Estimates, from a fitted model

# ML-estimated volume per atom [Å³]; ML-estimated thermal conductivity κ [W/(m K)]; ML-estimated linear thermal expansion coefficient [ppm/°C]
Cu6H15Sr6O5N [P-1] = 12.07 1.50 18
Rb2NaSbF6 = 17.72 0.83 31
Na2Cu3H8S4O16 = 10.36 1.67 19
ScAg3 = 17.86 54 17
Fe0.92Sb0.828Bi0.092O4 [P42/mnm] = 11.02 14.3 5.8
NdAg3As2O8 = 13.99 1.06 12
K2I7 = 44.3 0.50 47
Sr5Zr2O8F2 = 15.21 2.32 11
YCr2 = 17.85 5.6 9
La3AlZnSe7 = 25.8 0.80 12
HoTa3O9 = 12.15 2.18 6.4
TmFe2Si2 = 14.91 13.1 11
SrFAg0.3Bi1.7S3 = 22.9 0.64 17
Cd4Ag7As = 18.66 23.5 24
Na3ScTe2O9 = 11.97 2.74 15
NaYbMnMoO6 = 12.10 2.49 10